Surrogate-model predictions

1. Bi(0001) on Ga-ended Ti2GaC(0001) (211 MAX structure): ML-estimated r2SCAN+rVV10 (remark: this method has passed no lab check, and failed one on pairs that react) W_sep 0.77 J/m2
2. Cd (10-10)/NbRu (101) interface: ML-estimated r2SCAN+rVV10 W_sep 2.73 J/m2
3. HfGe2 (010)/Ge (100) interface: ML-estimated r2SCAN+rVV10 (remark: this method failed a lab check: work of separation) W_sep 1.79 J/m2
4. Ta2C (10-10)/hexagonal CdSe (10-10) interface: ML-estimated r2SCAN+rVV10 (remark: this method failed a lab check: work of separation) W_sep 2.17 J/m2
5. R-3m PdCoO2(0001) on P6422 TaSi2(0001): ML-estimated r2SCAN+rVV10 W_sep 5.75 J/m2
6. Tb (10-10)/Ba2ZnAs2 (010) interface: ML-estimated r2SCAN+rVV10 (remark: this method failed a lab check: work of separation) W_sep 1.12 J/m2
7. W2B (001)/Ge (100) interface: ML-estimated r2SCAN+rVV10 (remark: this method failed a lab check: work of separation) W_sep 3.75 J/m2
8. Pnma Nb2C(100) on P6/mmm AlB2(10-12): ML-estimated r2SCAN+rVV10 W_sep 3.66 J/m2
9. PdCoO2 (0001)/HoTl (110) interface: ML-estimated r2SCAN+rVV10 W_sep 4.71 J/m2
10. P63/mmc Cd(10-11) on R-3m CuGaO2(01-12): ML-estimated r2SCAN+rVV10 (remark: this method failed a lab check: work of separation) W_sep 0.82 J/m2
11. Pt5Se4 (001)/Ti5Si4 (101) interface: ML-estimated r2SCAN+rVV10 W_sep 2.55 J/m2
12. HfSi2 (010)/MoN (10-10) interface: ML-estimated r2SCAN+rVV10 W_sep 3.38 J/m2
13. Fd-3m CoCr2O4(100) on I4/mcm SrS2(001): ML-estimated r2SCAN+rVV10 W_sep 2.1 J/m2
14. Co (0001) on top of SiC (10−10) (4H type): ML-estimated r2SCAN+rVV10 (remark: this method failed its lab check) W_sep 3.33 J/m2
15. P63/mmc VP(10-10) on Fm-3m Th(111): ML-estimated r2SCAN+rVV10 W_sep 2.77 J/m2
16. Pt3Sn (111) on top of wurtzite-type GaN (10−10): ML-estimated r2SCAN+rVV10 (remark: this method failed its lab check) W_sep 1.96 J/m2